Machine-learning estimates, not calculations

I4/mcm Zr2Si(001) on I4/mmm K2MgH4(001) | estimated r2SCAN+rVV10 (remark: this method failed a lab check: work of separation) | work of separation: 0.6 J/m²
Pnma ZrPtGe(001) on Pnma NiGe(011) | estimated r2SCAN+rVV10 | work of separation: 2.5 J/m²
As (0001) on top of MgAl2C2 (0001) | estimated r2SCAN+rVV10 (remark: this method failed a lab check: work of separation) | work of separation: 0.7 J/m²
Dy (0001) on top of CuAl2 (101) | estimated r2SCAN+rVV10 | work of separation: 2.7 J/m²
Nb5Ge3 (110) on top of ZrTe (10-10) | estimated r2SCAN+rVV10 | work of separation: 1.4 J/m²
YCuO2 (10-10) on top of RbLuO2 (10-14) | estimated r2SCAN+rVV10 | work of separation: 1 J/m²
IrGe4 (10-10) on top of LaCuO2 (01-12) | estimated r2SCAN+rVV10 (remark: this method failed a lab check: work of separation) | work of separation: 1.1 J/m²
CuAlSe2 (101) on top of KH (110) | estimated r2SCAN+rVV10 | work of separation: 0.9 J/m²
LaPt2 (110) on top of YZn (100) | estimated r2SCAN+rVV10 | work of separation: 3.3 J/m²
Cu3Au (111)/rutile-type OsO2 (110) | estimated r2SCAN+rVV10 (remark: this method has passed no lab check, and failed one on pairs that react) | work of separation: 1.7 J/m²
C2/m TaAs2(10-1) on Pm-3n Mo3Si(100) | estimated r2SCAN+rVV10 | work of separation: 2.9 J/m²
Ni3Si (110) on top of RhSi (110) | estimated r2SCAN+rVV10 | work of separation: 4.6 J/m²
Hf (0001) on top of Zr2Si (101) | estimated r2SCAN+rVV10 | work of separation: 3.3 J/m²
CaCN2 (11-20) on top of MgB7 (001) | estimated r2SCAN+rVV10 | work of separation: 1.3 J/m²
ZrSiS (001) on top of TbHg (110) | estimated r2SCAN+rVV10 | work of separation: 1.5 J/m²
TbHg (110) on top of Bi4Si3O12 (110) | estimated r2SCAN+rVV10 (remark: this method failed a lab check: work of separation) | work of separation: 2.6 J/m²
HfB2 (0001) on top of MgCl2 (0001) | estimated r2SCAN+rVV10 (remark: this method failed a lab check: work of separation) | work of separation: 0.4 J/m²
SiTe2 (0001) on top of Ta3N5 (001) | estimated r2SCAN+rVV10 (remark: this method failed a lab check: work of separation) | work of separation: 0.8 J/m²
CoB (110) on top of AlGaAs2 (100) [zincblende (110)] | estimated r2SCAN+rVV10 (remark: this method failed a lab check: work of separation) | work of separation: 2.8 J/m²
Fm-3m Ir(100) on F-43m InAs(110) | estimated r2SCAN+rVV10 (remark: this method failed a lab check: work of separation) | work of separation: 3.2 J/m²
TiRu (110) on top of ZnSnSb2 (110) | estimated r2SCAN+rVV10 (remark: this method failed a lab check: work of separation) | work of separation: 2.5 J/m²
Mo3Al2C (100) on top of VTc (100) | estimated r2SCAN+rVV10 | work of separation: 6.1 J/m²
C2/m Ni3Sn4(100) on P63/mmc Be(0001) | estimated r2SCAN+rVV10 | work of separation: 2.7 J/m²
RbBr (100) on top of P2O5 (100) | estimated r2SCAN+rVV10 | work of separation: 0.2 J/m²
SiTe2 (10-10) on top of MgI2 (01-11) | estimated r2SCAN+rVV10 (remark: this method failed a lab check: work of separation) | work of separation: 0.2 J/m²
Cu (100) on top of monoclinic BiVO4 (010) | estimated r2SCAN+rVV10 (remark: this method failed a lab check: work of separation) | work of separation: 1.2 J/m²
Rh (111) on top of VNi3 (112) | estimated r2SCAN+rVV10 | work of separation: 5.2 J/m²
Rh (111)/zircon-type ScPO4 (100) | estimated r2SCAN+rVV10 (remark: this method failed a lab check: a work of adhesion's change between two substrates) | work of separation: 0.8 J/m²
Ti2AlN (0001) on top of WN (0001) | estimated r2SCAN+rVV10 | work of separation: 7.7 J/m²
AlB2 (0001) on top of Ir2Si (001) | estimated r2SCAN+rVV10 | work of separation: 4.6 J/m²
Hf5Te4 (110) on top of Sb (0001) | estimated r2SCAN+rVV10 | work of separation: 0.5 J/m²
Pm-3m Ni3Si(100) on P21/m TaS3(10-2) | estimated r2SCAN+rVV10 | work of separation: 2.4 J/m²